{"formula": "HfLaC2", "sg": "P4/mmm, no. 123", "xc": "ML-r²SCAN", "resistivity ρ at 300 K [μΩ·cm]": 30}
{"formula": "NiCoAs", "sg": "P-62m, no. 189", "xc": "ML-PBEsol", "resistivity ρ at 300 K [μΩ·cm]": 37}
{"formula": "Mn7Ga7Ni5Pd3", "sg": "P4/mmm", "xc": "ML-PBEsol", "resistivity ρ at 300 K [μΩ·cm]": 24}
{"formula": "Al6LaCa2N5", "sg": "P2/m, no. 10", "xc": "ML-r²SCAN", "resistivity ρ at 300 K [μΩ·cm]": 35}